Q: What does ML-r2SCAN with HSE06 band edges give for the Nb5Te4–BP (110) interface (remark: this method failed a lab check)?
A: The Schottky barrier height for electrons is 1.2 eV.

Task: estimate the ML-r2SCAN+rVV10 result for AuCs6BrCl7 [P3m1].
Answer: me* 12 m_0

Task: estimate the ML-HSE06 result for magnesium-site vanadium in MgTi2O10P2 [P21/c] (remark: further charges may be stable).
Answer: (+1/0) thermodynamic transition level above the valence band edge 3.7 eV

Task: estimate the ML-HSE06 result for F on O's site in SrAgAsO4 [Cmcm] (remark: further charges may be stable).
Answer: (0/-1) thermodynamic transition level above the valence band edge 2.0 eV

Q: What does ML-r2SCAN+rVV10 with HSE06 band edges give for CdZnTe2 (100) [zincblende (110)] with a Bi4Si3O12 (110) overlayer?
A: The valence band offset (Bi4Si3O12 relative to CdZnTe2) is -2.3 eV.

Task: estimate the ML-DD-RSH-CAM result for selenium-site carbon (CSe) in Mg2P2Se6 [R-3] (remark: further charges may be stable).
Answer: (0/-1) thermodynamic transition level above the valence band edge 1.6 eV

Task: estimate the ML model of a dielectric-dependent hybrid + SOC result for the BaTixGe1−xO3 (x = 0.5)–CaSnO3 heterointerface grown on BaSn0.5Ge0.5O3(001) (remark: this method failed a lab check).
Answer: valence band offset (BaTi0.5Ge0.5O3 relative to CaSnO3) 0.9 eV

Task: estimate the ML-r2SCAN result for Cs2TiO8V2 [P212121].
Answer: mh* 18 m_0